# Machine-learning estimates for possibly hypothetical materials

Br<sub>2</sub>Ca<sub>3</sub>GeI<sub>8</sub>Tl<sub>2</sub> in R-3m, rhombohedral by ML-r2SCAN and r2SCAN+rVV10 -> static dielectric constant ε<sub>0</sub> 12.5